Approximate values: calculated results with some random noise added.

System: a complex of a chlorine dopant on a carbon site and a carbon vacancy in 4H-SiC (remark: Cl_C–v_C(+4) may not be converged); functional: approximate DFT (r2SCAN); binding energy (positive if they attract) (Cl_C(+3) + v_C(+1) → Cl_C–v_C(+4)): -0.33 eV.
Modelling a complex of a carbon dopant on an oxygen site and a fluorine dopant on an oxygen site in o-HfO2 (Pca21) with approximate PBE0, one finds that the binding energy (positive if they attract) (C_O(+1) + F_O(+1) → C_O–F_O(+2)) is 0.03 eV.
At the approximate PBE0 level, the binding energy (positive if they attract) (Ca_Ga(-1) + Ge_Ga(+1) → Ca_Ga–Ge_Ga(0)) for Ca on Ga's site next to Ge on Ga's site in beta-Ga2O3 (C2/m) is 0.53 eV.
When Hf on Zr's site next to a vacancy of Zr in monoclinic ZrO2 (P21/c) (remark: Hf_Zr–v_Zr can rearrange into a lower defect; v_Zr can rearrange into a lower defect) is treated with approximate hybrid DFT (HSE06), the binding energy (positive if they attract) (Fermi level at the conduction band's bottom) is 0.4 eV.
What does approximate hybrid DFT (HSE06) give for the binding energy (positive if they attract) (Fermi level at mid-gap) of a complex of a gallium-on-arsenic antisite defect and an interstitial lithium atom in zinc-blende GaAs (F-43m)? 1.0 eV.
Within the approximate hybrid DFT (HSE06) approximation, the binding energy (positive if they attract) (Li_Zn(-1) + Li_i(+1) → Li_Zn–Li_i(0)) for a complex of a lithium dopant on a zinc site and an interstitial lithium atom in wurtzite ZnO (remark: Li_Zn probably holds its hole too weakly here) takes the value 1.2 eV.
If approximate hybrid DFT (HSE06) is used for a complex of an oxygen dopant on a selenium site and a phosphorus dopant on a selenium site in 2H-WSe2 (P63/mmc), the resulting binding energy (positive if they attract) (Fermi level at the valence band's top) is about -0.3 eV.
Approximate PBE0 | a complex of a lithium dopant on a zinc site and a magnesium dopant on a zinc site in monoclinic InGaZnO4 (P2/m, atomically ordered alloy) | binding energy (positive if they attract) (Li_Zn(+1) + Mg_Zn(0) → Li_Zn–Mg_Zn(+1)) | 0.1 eV
For a complex of a nitrogen dopant on a selenium site and an interstitial hydrogen atom in 2H-WSe2, the binding energy (positive if they attract) (N_Se(-1) + H_i(+1) → N_Se–H_i(0)) expected from approximate hybrid DFT (HSE06) is 2.41 eV.
Density functional theory with approximate hybrid DFT (HSE06) puts the binding energy (positive if they attract) (Fermi level at mid-gap) for a complex of a hafnium dopant on a silicon site and a silicon-on-nitrogen antisite defect in beta-Si3N4 at -0.05 eV.
The value we adopt for the approximate DFT (r2SCAN) binding energy (positive if they attract) (B_Be(+1) + v_O(0) → B_Be–v_O(+1)) of a complex of a boron dopant on a beryllium site and an oxygen vacancy in wurtzite BeO (remark: B_Be–v_O can rearrange into a lower defect) is about 0.14 eV.
Density functional theory with approximate hybrid DFT (HSE06) puts the binding energy (positive if they attract) (Zn_Ga(-1) + H_i(+1) → Zn_Ga–H_i(0)) for a complex of a zinc dopant on a gallium site and an interstitial hydrogen atom in CuAu-I ordered In0.5Ga0.5As (P-4m2, atomically ordered alloy) at about 0.9 eV.
Approximate PBE0 predicts the binding energy (positive if they attract) (Al_Zr(-1) + Al_Zr(-1) → Al_Zr–Al_Zr(-2)) for a complex of an aluminum dopant on a zirconium site and an aluminum dopant on a zirconium site in monoclinic ordered Hf0.5Zr0.5O2 (Pc, atomically ordered alloy) to be 0.02 eV.
For a complex of a sulfur dopant on an oxygen site and an interstitial nitrogen atom in baddeleyite-type HfO2 (remark: S_O–N_i(+5) can rearrange into a lower defect; S_O–N_i(+5) may not be converged; S_O–N_i can rearrange into a lower defect; N_i can rearrange into a lower defect; a level of S_O–N_i may be missing), the binding energy (positive if they attract) (S_O(+2) + N_i(+3) → S_O–N_i(+5)) expected from approximate hybrid DFT (HSE06) is about -0.03 eV.
Question: For a complex of a niobium dopant on a tungsten site and a phosphorus dopant on a selenium site in 2H-WSe2 (P63/mmc), what is the binding energy (positive if they attract) (Fermi level at the conduction band's bottom) in approximate hybrid DFT (HSE06)? Answer: about -0.5 eV.
[approximate hybrid DFT (HSE06)] The binding energy (positive if they attract) (Fermi level at mid-gap) for a complex of a sulfur dopant on an oxygen site and an oxygen vacancy in m-HfO2 (remark: a level of S_O–v_O may be missing) is 1.63 eV.
